Estimates, from a fitted model

# ML-estimated Debye temperature [kelvin]; ML-estimated highest zone-center phonon frequency [cm⁻¹]; ML-estimated thermal conductivity [W/m·K]
PrNiGe3: 303 268 21
In0.1Sn0.9: 162 133 26
MnNb2Ga7: 359 300 13
Cr6Ni6C [Fd-3m]: 498 483 3.9
AgSn: 187 158 55
Sc6VSb2: 331 284 3.2
Al2PAs: 443 435 30
CBr3: 126 925 1.5